Learned estimates of DFT results for known or invented materials.

- AuH₇AgN₉ in No. 15: ML-r²SCAN+rVV10 shifted to the HSE06 gap n(0) 2.07
- ScK₂P₂S₇ in No. 2: ML-r²SCAN shifted to the HSE06 gap+SOC n(0) 2.15
- In₂PbBr₄ in No. 12: ML-r²SCAN+rVV10 shifted to the HSE06 gap n(0) 2.42
- CaLiRbSe₂ in No. 12: ML-r²SCAN+rVV10 shifted to the HSE06 gap n(0) 2.03
- Sn₃Li₂S₈ in No. 166: ML-r²SCAN+rVV10 shifted to the HSE06 gap n(0) 2.47
- NbLuO₄ in No. 15: ML-r²SCAN shifted to the HSE06 gap n(0) 2.12
- ordered Mg₀.₂₅Cd₀.₇₅S in No. 215: ML-r²SCAN shifted to the HSE06 gap n(0) 2.20
- WK₂O₄ in No. 12: ML-r²SCAN+rVV10 shifted to the HSE06 gap n(0) 1.70
- K2PdI4F2 in C2/m: ML-r²SCAN+rVV10 shifted to the HSE06 gap n(0) 2.66
- TiLa₂Rb₂Se₆ in No. 12: ML-r²SCAN+rVV10 shifted to the HSE06 gap n(0) 2.44
- YPaAs2S in I4mm: ML-r²SCAN shifted to the HSE06 gap+SOC n(0) 4.45
- C₅H₁₁F₄N₂As in No. 2: ML-r²SCAN+rVV10 shifted to the HSE06 gap n(0) 1.62